compound & space group & functional & cohesive energy including spin-orbit coupling [eV atom⁻¹] \\
\hline
tetragonal TiIr8 & I4/mmm & ML-r2SCAN & 6.6 \\